Estimates, from a fitted model

For each compound: ML-estimated formation enthalpy [eV/atom]; ML-estimated atomic volume Ω [Å^3]
Rb2NaPuCl6: -2.3 31.0
U1.5Ti1.5O6: -3.5 12.50
MgU3Sb6S19: -0.78 23.9
CsPaO3 (Pnma, #62): -3.4 17.68
K2Th2B8Pd3S20: -0.9 21.5
U0.5Th0.5C0.99: -0.48 17.53
UGe2O6: -2.6 12.44
Cu3NpSe2: -0.69 17.93
UYb2: 0.02 33.5
Y2.93Th0.07Fe5O12: -2.6 11.89
Cs2PoCl6: -1.5 32.4
FrCdCl3 (Pnma, #62): -1.8 29.4
Pu3SnHg2Se4S6: -1.2 24.6
SrPuO3: -3.4 15.48
BaUS4: -1.8 25.3
Gd2Tm2Pa2Be2O13: -3.7 12.82
USb3: -0.48 26.3
Th2Ni: -0.32 25.1
Sr3U3H4O14: -2.8 13.75
Ca3U3Tl8Bi4S22: -1.0 26.3
Th2Mg: -0.08 30.3
O6UW: -2.7 16.19